Rough figures, taken from calculations and perturbed at random.

Entry for the β-Ga1.75In0.25O3/β-Ga1.75Al0.25O3 interface on a (−201) β-In0.25Ga1.75O3 substrate: approximate dielectric-dependent hybrid + SOC CBM of β-Al0.25Ga1.75O3 relative to β-In0.25Ga1.75O3 = about -0.07 eV.
Based on approximate r²SCAN+rVV10 with HSE06 band edges, the CBM of CrN relative to Ba3TiS5 for cubic CrN(100) grown on tetragonal Ba3TiS5(001) is estimated at about -1.00 eV.
This section concerns P21/c La2SiO5(10-1) on Pmn21 Ag3AsS4(010), whose VBM of La2SiO5 relative to Ag3AsS4 in approximate r²SCAN+rVV10 with HSE06 band edges is -1.15 eV.
For the ideal work of separation (W_sep) for cubic Ag2O(100)/orthorhombic SiS2(110), the approximate r²SCAN+rVV10 value is 0.74 J m-2.
In this work, the VBM of MoTeS relative to BN for a bilayer with BN on top of MoTeS (remark: this method failed a lab check: barrier for holes) at the approximate r²SCAN+rVV10 with HSE06 band edges level is 0.15 eV.
Here the migration barrier along [0 1 0] for Br_i migration in θ-alumina (#12, singly negative) (remark: In r2SCAN a form with the displaced host atom further from the guest, or the host further rearranged, lies up to 0.5 eV below the lowest compact form) is given by approximate r2SCAN as 1.36 eV.
Density functional theory with approximate HSE06 puts the charge-state transition level (+1/0) referenced to the VBM for a silicon divacancy (V_Si–V_Si) in zinc-blende SiGe (#216, atomically ordered alloy) (remark: v_Si–v_Si(+1) can rearrange into a lower defect; v_Si–v_Si(0) can rearrange into a lower defect; v_Si–v_Si can rearrange into a lower defect) at 0.0 eV.
For B on C's site next to a vacancy of C in 4H-SiC (P63mc), we find the approximate HSE06 binding energy (Fermi level in the middle of the gap, positive means attraction) to be about 1.44 eV.
The approximate HSE06 data give the binding energy (S_Ge⁺¹ + S_Ge⁺¹ ⇌ (S_Ge–S_Ge)⁺², positive means attraction) for a S substitutional paired with a S substitutional (S_Ge–S_Ge) in diamond-cubic germanium as 2.10 eV.
System: Co_i migration in ordered zinc-blende InGaAs2 (#115, singly positive, unpaired electrons: 2) (remark: The search reached its limit of time before it had tried every likely hop, so a lower path is likelier than usual); functional: approximate r2SCAN; ΔEm for migration in the (0 0 1) plane: about 0.50 eV.
